{"compound": "orthorhombic BaLi₂SnSe₄ (barium lithium tin selenide)", "space_group": "Ama2", "method": "ML-r2SCAN+rVV10", "electron density of states mass [m_e]": 0.76}
{"compound": "BaUTe6", "space_group": "Cc", "method": "ML-r2SCAN+rVV10", "electron density of states mass [m_e]": 5.4}
{"compound": "ZnBiF5", "space_group": "P21/c", "method": "ML-r2SCAN meta-GGA", "electron density of states mass [m_e]": 1.28}
{"compound": "tetragonal Li₅Te₂Cl", "space_group": "I4/mcm", "method": "ML-r2SCAN+rVV10", "electron density of states mass [m_e]": 0.61}
{"compound": "hexagonal In₃Tl₉K₆Te₂Cl₃₂", "space_group": "P6̄c2", "method": "ML-r2SCAN+rVV10", "electron density of states mass [m_e]": 3.5}
{"compound": "LiBCl4", "space_group": "P-42c", "method": "ML-r2SCAN+rVV10", "electron density of states mass [m_e]": 1.21}
{"compound": "monoclinic C₁₃H₉ICu₂N₄", "space_group": "P2₁", "method": "ML-r2SCAN+rVV10", "electron density of states mass [m_e]": 5.9}
{"compound": "tetragonal Rb₄PtO₅ (rubidium platinum oxide)", "space_group": "I4", "method": "ML-r2SCAN meta-GGA", "electron density of states mass [m_e]": 15.3}
{"compound": "tetragonal CrO₁₀", "space_group": "P4/mcc", "method": "ML-r2SCAN+rVV10", "electron density of states mass [m_e]": 7.4}
{"compound": "orthorhombic PtPAs", "space_group": "Pbca", "method": "ML-r2SCAN meta-GGA", "electron density of states mass [m_e]": 0.47}
{"compound": "C10H7FN2P2", "space_group": "P21", "method": "ML-r2SCAN+rVV10", "electron density of states mass [m_e]": 5.7}
{"compound": "Ba3MgCo2Sn6O24", "space_group": "P-1", "method": "ML-r2SCAN+U", "electron density of states mass [m_e]": 12.4}
{"compound": "rhombohedral NaIrS₂ (sodium iridium sulfide)", "space_group": "R3̄m", "method": "ML-r2SCAN meta-GGA", "electron density of states mass [m_e]": 1.50}
{"compound": "Be15FeO16", "space_group": "I4/m", "method": "ML-r2SCAN meta-GGA", "electron density of states mass [m_e]": 16.6}
{"compound": "tetragonal Cu₂TiS₄ (copper titanium sulfide)", "space_group": "I4̄2m", "method": "ML-r2SCAN+rVV10", "electron density of states mass [m_e]": 3.3}
{"compound": "orthorhombic ZnAlRhO₄ (zinc aluminum rhodium oxide)", "space_group": "Imma", "method": "ML-r2SCAN meta-GGA", "electron density of states mass [m_e]": 0.86}
{"compound": "Rb6Ta4MnS27", "space_group": "P-1", "method": "ML-r2SCAN+rVV10", "electron density of states mass [m_e]": 7.6}
{"compound": "hexagonal TlNiCl₃ (thallium nickel chloride)", "space_group": "P6₃/mmc", "method": "ML-r2SCAN+U", "electron density of states mass [m_e]": 9.5}
{"compound": "NaSc6TiZnO14", "space_group": "Cmc21", "method": "ML-r2SCAN+U", "electron density of states mass [m_e]": 6.5}
{"compound": "monoclinic Tl₂Na₂CeS₄ (thallium sodium cerium sulfide)", "space_group": "C2/m", "method": "ML-r2SCAN+rVV10", "electron density of states mass [m_e]": 31}
{"compound": "monoclinic CaFe₂Cr₃O₈ (calcium iron chromium oxide)", "space_group": "Cm", "method": "ML-r2SCAN+U", "electron density of states mass [m_e]": 12.5}
{"compound": "monoclinic CsK₃Bi₂O₅ (cesium potassium bismuth oxide)", "space_group": "Cm", "method": "ML-r2SCAN meta-GGA", "electron density of states mass [m_e]": 3.8}
{"compound": "Al2TeSe2", "space_group": "I41md", "method": "ML-r2SCAN+rVV10", "electron density of states mass [m_e]": 0.74}
{"compound": "orthorhombic GaNaSiO₄", "space_group": "Pna2₁", "method": "ML-r2SCAN meta-GGA", "electron density of states mass [m_e]": 0.47}
{"compound": "orthorhombic LaTcBi₂O₈ (lanthanum technetium bismuth oxide)", "space_group": "Cmcm", "method": "ML-r2SCAN meta-GGA", "electron density of states mass [m_e]": 2.08}
{"compound": "monoclinic C₁₁H₈FN₃O", "space_group": "Pc", "method": "ML-r2SCAN+rVV10", "electron density of states mass [m_e]": 6.5}
{"compound": "triclinic C₁₉H₃₁BrN₂O", "space_group": "P1", "method": "ML-r2SCAN+rVV10", "electron density of states mass [m_e]": 6.7}
{"compound": "triclinic C₁₀H₆Br₃NO₂S", "space_group": "P1̄", "method": "ML-r2SCAN+rVV10", "electron density of states mass [m_e]": 6.9}
{"compound": "Ba3NiNb2O9", "space_group": "P-3m1", "method": "ML-r2SCAN meta-GGA", "electron density of states mass [m_e]": 1.86}
{"compound": "monoclinic YAl₂BiSe₆ (yttrium aluminum bismuth selenide)", "space_group": "P2₁", "method": "ML-r2SCAN meta-GGA", "electron density of states mass [m_e]": 2.36}
{"compound": "monoclinic H₁₄C₉Br₅ClO₅", "space_group": "C2/c", "method": "ML-r2SCAN+rVV10", "electron density of states mass [m_e]": 8.9}
{"compound": "cubic Zn₄Sb₆O₁₂S", "space_group": "I4̄3m", "method": "ML-r2SCAN meta-GGA", "electron density of states mass [m_e]": 1.71}